Rough figures, taken from calculations and perturbed at random

We ran approximate HSE06 on one W atom in place of a host Hf atom next to C substituting for O in monoclinic HfO2 (remark: C_O–W_Hf can rearrange into a lower defect) and found that its fixed-charge binding energy for C_O(-2) + W_Hf(0) → C_O–W_Hf(-2) is 0.76 eV.